Task: estimate the ML model of a learned potential result for amorphous As0.54Ge0.25S0.12Se0.09.
Answer: density 4.41 g/cm³

Task: estimate the ML-r2SCAN result for the interface between largely disordered SbZr and a-Al2O3 (remark: a learned potential made the glass).
Answer: unrelaxed work of separation 1.28 J/m²

Task: estimate the ML model of the study of a defect (r2SCAN, against HSE06's band edges, with one trapped carrier's self-interaction removed) result for Nb on Ti's site in Ba7SrTi8O24 [I4mm] (remark: further charges may be stable).
Answer: defect's formation energy in mid-gap, under the growth that favours it -0.81 eV

Q: What does ML-r2SCAN+rVV10 give for amorphous Ti0.71Pb0.15Bi0.14O1.78 (remark: a learned potential made the glass)?
A: The density is 5.59 g/cm³.

Task: estimate the ML-r2SCAN+rVV10 result for ML MoS2 in contact with IrTe2.
Answer: unrelaxed work of separation 0.30 J/m²

Q: What does ML-HSE06 give for Rb5DyO4 [Pmmn] (remark: 4f levels left out)?
A: The predicted band gap is 2.99 eV.

Task: estimate the ML-r2SCAN+rVV10 with HSE06 band edges result for hexagonal BaAgSb(0001) on cubic PbS(100).
Answer: valence offset (film less substrate) 1.51 eV

Q: What does ML-RPBE give for the (010) surface of IrRu3Cl3O10 [Pmm2]?
A: The adsorption energy of C by RPBE is 3.83 eV.

Task: estimate the ML-r2SCAN+rVV10 result for the (001) surface of Al7In8GaSe24 [I-4m2].
Answer: surface energy 0.49 J/m²

Q: What does ML-r2SCAN give for LuCoB4 [Pbam]?
A: The bulk modulus is 223 GPa.

Task: estimate the ML-r2SCAN+rVV10 with HSE06 band edges result for Os(0001) on ZnTiO3(10−14) (ilmenite structure).
Answer: electron barrier 1.64 eV

Task: estimate the ML-r2SCAN+rVV10 with HSE06 band edges result for LiF(110) (rock salt structure) covered by Ga(010).
Answer: electron barrier 5.98 eV